Read every value below as a machine-learned estimate of what the stated method would give, not as a calculation or measurement. Some random noise has been added.

The ML-estimated HSE06 functional places the association energy for neutral defects (energy cost of separating the pair) for a Sr atom occupying a Si lattice site neighboring vanadium in an interstitial position in zinc-blende SiGe (ordered alloy) at 2.14 eV.
ML-estimated r2SCAN+rVV10 predicts the relaxed work of separation (impurity left on the energetically preferred surface) for a layer of Ag(111) on a substrate of YB6(111) with C at 4.6 atoms per nm² sandwiched between them (remark: this method has passed no lab check, and failed one on pairs that react) to be about 1.6 J/m^2.
The ML-estimated r2SCAN+rVV10 value of the relaxed work of separation for Co(0001) in contact with LiF(001) across an interface containing B at 0.17 monolayer coverage (remark: this method failed a lab check: a work of adhesion's change between two substrates) is 0.4 J/m^2.
The relaxed separation energy per unit area for the interface between Ag(111) and W2C(111) containing Cl impurities at 1.3e15 cm⁻² (remark: this method has passed no lab check, and failed one on pairs that react), according to ML-estimated r2SCAN+rVV10, is about 1.6 J/m^2.
At the ML-estimated r2SCAN level, the work of separation for the interface between Au(001) and TaB(101) containing N at an areal density of 3.8 nm^-2 (remark: not checked against measurements) is 1.87 J/m^2.
This section concerns Fe on Si's site next to interstitial H in zinc-blende SiGe (F-43m, an ordered alloy), whose complex binding energy (> 0 is attractive) for neutral defects in ML-estimated HSE06 is about 2.4 eV.
System: Y3Si5 on SiGe(110) with P substituting for Si at the interface (remark: an idealized interface); functional: ML-estimated r2SCAN; segregation energy (minimum dopant energy over interface sites minus its energy within the semiconductor): -1.84 eV.
Property: relaxed work of separation (impurity left on the energetically preferred surface); system: C-terminated W2C(110) coated with In(101), with F at 0.44 monolayer coverage at the boundary (remark: not checked against measurements); ML-estimated r2SCAN value: 0.5 J/m^2.
Question: For a layer of Re(0001) on a substrate of baddeleyite-structured ZrO2(-111) with 7.5 atoms/nm² of O sandwiched between them (remark: this method failed a lab check: a work of adhesion's change between two substrates), what is the work of separation after relaxation in ML-estimated r2SCAN+rVV10? Answer: 0.85 J/m^2.
ML-estimated HSE06 puts the pair binding energy (neutral charge states, negative if unbound) for an added Cu atom on top of the layer immediately neighbouring the Au-on-Te substitution in MoTe2 monolayer at about 1.3 eV.
Using ML-estimated r2SCAN, we find that the film-substrate work of separation (including relaxation, with the impurity remaining on the surface where it is more stable) for a layer of Ba(110) on a substrate of N-terminated Ti3AlN(001) with 7.4 atoms of C per square nanometre sandwiched between them (remark: not checked against measurements) is 1.7 J/m^2.
Checked the ML-estimated r2SCAN+rVV10 impurity-modified work of separation for a film of Ni(001) on MgGa2O4(001) with Zr at 3/4 monolayer coverage at the interface (remark: this method failed a lab check: a work of adhesion's change between two substrates) and got 1.95 J/m^2.
Next is the Ga4V cluster in diamond cubic elemental silicon (Fd-3m, #227) after capturing a single Ni interstitial, where ML-estimated HSE06 puts the trapping energy (energy released when the neutral cluster binds one more neutral interstitial) at 1.62 eV.
The ML-estimated r2SCAN data give the bulk-to-interface transfer energy (dopant energy at the best interface site minus that in the semiconductor) for a single H interstitial at the interface of Ni3Si on Ge(110) (remark: an idealized interface) as -1.3 eV.
